Values estimated by a neural network for known or invented materials.

N10H14 [Pnnm] was studied in ML-HSE06, where its estimated energy band gap equals 5.47 eV. Within ML-r2SCAN, NaMgCdAlS4 [Pc] is found to have an ε_inf of 4.07. TlAlO3 [Pnma] was studied in ML-r²SCAN+U, where its electron effective mass m* equals 0.247 m0. Within ML-r²SCAN+rVV10, Cd2GeTe4(112) [I-4] is found to have a surface formation energy of 0.47 J/m2. Within ML-r2SCAN, Sc4ZnN2S [P-6m2] is found to have an unscreened plasma frequency of 3.10 eV. Within ML-r²SCAN+rVV10, indium gallium hafnium tin oxide glass (In0.54Ga0.3Hf0.09Sn0.07O1.58) (remark: a learned potential made the glass) is found to have a density of 6.70 g/cc. Within ML-r²SCAN with HSE06's shift, Lu-Ba-Nb-O glass (cation ratio Lu:Ba:Nb = 89:7:4) (remark: a learned potential made the glass; this method failed a lab check) is found to have an estimated E_g (Tauc) of 4.66 eV. monolayer HfS2 in contact with Ru(11-20) was studied in ML-r²SCAN+rVV10 with HSE06 band edges (remark: this method failed a lab check), where its n-type Schottky barrier height equals 0.63 eV. Sr5Pt2Zn5 [C2/m] was studied in ML-r2SCAN, where its modulus of elasticity in shear equals 15.6 GPa. Sr5CaSe6(131) [C2/m] was studied in ML-r²SCAN+rVV10, where its surface formation energy equals 0.53 J/m2. Within ML-r²SCAN+rVV10, P42/mnm ZnF2(100) covered by I-42d ZnGeAs2(100) (remark: this method failed a lab check) is found to have a work of separation of 0.60 J/m2. ScHfIrPtSb2 [P3m1] was studied in ML-r²SCAN+rVV10, where its modulus of elasticity in shear equals 70 GPa. Within ML-r2SCAN, a crystalline Mo3HfN4 electrode on a-Al2O3 (remark: a learned potential made the glass; this method failed a lab check) is found to have an effective work function of 3.45 eV. Within ML-r2SCAN, the VNi3/ZnS(001) metal-semiconductor junction is found to have an energy per unit interface area of 1.22 J/m2. Hg4NiS5 [I-4] was studied in ML-HSE06, where its estimated energy band gap equals 0.73 eV. Within ML-r2SCAN, Hf2AuAl3 [R-3m] is found to have an unscreened plasma frequency of 3.69 eV.